Rough figures, taken from calculations and perturbed at random.

Property: binding energy (positive if they attract) (between neutral defects); system: substitutional fluorine on the oxygen site paired with substitutional indium on the tin site in alpha-SnO; approximate HSE06 value: 0.93 eV.
System: substitutional lanthanum on the hafnium site paired with substitutional strontium on the hafnium site in polar orthorhombic HfO2 (Pca21); functional: approximate r2SCAN; metastable transition level above valence band (-2/-3): 0.43 eV.
With exchange and correlation described by approximate r2SCAN, the migration barrier (within the (0 0 1) plane) for diffusion of the C_O-Va_O complex in La2O3 (P-3m1, hexagonal, q=0) is 1.05 eV.
The approximate HSE06 prediction for the transition level above valence band (+1/0) of substitutional aluminum on the titanium site paired with a vacant oxygen site in rutile TiO2 (remark: sensitive to the host's soft mode) is 2.9 eV.
Checked the approximate r2SCAN+rVV10 with HSE06 band edges valence offset (film less substrate) for Ba2BiSbO6(01-12) (R-3) on BaZrN2(001) (P4/nmm) and got -0.8 eV.
Applied to BiOCl on Cu2WS4 (remark: this method failed a lab check: barrier for holes), approximate r2SCAN+rVV10 with HSE06 band edges gives the hole barrier from the lower sheet into the upper as about 1.83 eV.
Checked the approximate HSE06 metastable transition level below conduction band (+1/0) for substitutional sulfur on the nitrogen site paired with an interstitial hydrogen atom in BN (F-43m) and got about 3.20 eV.
Checked the approximate HSE06 transition level above valence band (+4/+3) for substitutional fluorine on the oxygen site paired with an interstitial nitrogen atom in monoclinic HfO2 (P21/c) (remark: F_O–N_i can rearrange into a lower defect) and got 0.9 eV.
Modelling Cu_i at the Si0.75Ge0.25/Si(001) heterointerface (1.69·10¹⁴ at./cm²) (remark: the alloy is an ordered stand-in) with approximate HSE06, one finds that the segregation energy (from the interior of Si) is 0.0 eV.
Property: migration barrier (along [0 0 1]); system: Ti migration by the vacancy mechanism in SnO2 (P42/mnm, rutile, on Sn's site, paired with a vacancy of Sn, charge -4); approximate HSE06 value: about 2.86 eV.
Using approximate HSE06 + spin-orbit coupling, we find that the electron barrier from the first layer into the second for the junction between GaN and In0.0625Al0.75Ga0.1875N, pseudomorphic on GaN(0001) is 0.6 eV.
[approximate HSE06] The binding energy (positive if they attract) (Mg_Al(-1) + v_Al(-1) → Mg_Al–v_Al(-2)) for substitutional magnesium on the aluminum site paired with a vacant aluminum site in rhombohedral LaAlO3 (remark: the host may rearrange around v_Al(-1)) is about 0.2 eV.
As for Ag2SO4(001) (Fddd) on ZrS2(0001) (P-3m1), the valence offset (film less substrate) with approximate r2SCAN+rVV10 with HSE06 band edges comes out at 1.11 eV.
The value we adopt for the approximate r2SCAN shift of the band offsets (Si0.5Ge0.5 less Ge) of Si0.5Ge0.5 on Ge(001) with a substitutional Pb impurity (Ge or Si site) at the interface (0.78·10¹⁴ at./cm²) (remark: the alloy is an ordered stand-in) is about 0.0 eV.
